## Sr2PtGa4Si2 in I4/mmm
ML-DFT (r2SCAN) results
reflectance at 550 nm: 52.9 %

## Cd2PtGaO6 in Fmmm
ML-DFT (r2SCAN) results
mean atomic volume: 11.7 A^3/atom